Predictions of a model fitted to DFT for materials that may not exist (not simulated directly).

Crystal & Symmetry & System & Functional & Result \\
\hline
Mg$_{2}$Tm$_{2}$SeS$_{4}$ & C2/c & - & ML-r2SCAN meta-GGA & conduction-band effective mass 0.5 m₀ \\
Y35Hf5In7Sn & P321 & (01-11) surface & ML-r²SCAN+rVV10 & γ$_{surf}$ 1.3 J m-2 \\